# Approximate values from a learned model for known or invented materials

Task: estimate the ML-DFT-r2SCAN result for NiZrSi in No. 11.
Answer: electronic DOS g(EF) 0.347 per eV per atom

Q: What does ML-r²SCAN+rVV10 give for ErCdB in P-3m1?
A: The electronic DOS g(EF) is 0.430 per eV per atom.